Estimated by a model fitted to DFT

[estimated r2SCAN+rVV10] P-3m1 Zr5Te6(10-10) on P63/mmc Zn(0001): W_sep = 0.7 J/m²
[estimated r2SCAN+rVV10] pentatitanium trisilicide (0001) with a MnIr(110) overlayer: W_sep = 4.3 J/m²